Surrogate-model predictions

## 4H-SiC (space group P6₃mc), O_{C}-Kᵢ associate
ML-estimated HSE06 results
remark: shallow levels aren't counted
charge-state transition level (3+/2+) referenced to the VBM: 1.15 eV

## polar orthorhombic HfO₂ (space group Pca2₁), Ti_{Hf}-W_{Hf} associate
estimated HSE06 results
remark: shallow levels aren't counted
charge-state transition level (6-/8-) referenced to the VBM: 6.03 eV